Estimates, from a fitted model

Table. ML-estimated Debye θ [K].
MnGePd2 (space group Fm-3m): 217
BiPrSe: 201
SrGa0.68Al0.32Ge: 275
Si2Mo2Pt: 392
CsTcO4: 170
NiZrSe3: 235
Al2InLa: 291
K4Ta6Hg6O23: 275
TbFe2P2 (space group No. 129): 415
Pb3Ti5: 224
Nd3ZrP5: 329
Ce2Ge5I3 (space group No. 128): 184
Lu0.87Sc0.13MnSi: 349
BaCu2As1.22Sb0.78: 233
Hf3Ni4Sb4: 321
Sr2Te0.64W0.36CuO6 (space group No. 87): 396
V2Na2Sb2O (space group No. 139): 224
Cd3Co2O6: 342
ReTaGe: 303
La8Ni2Mo4: 163
SrH3O8: 307
VSiNiRu: 353
RuIn3Ca2: 242
Na0.65Ca0.35Cu3Ru4O12: 529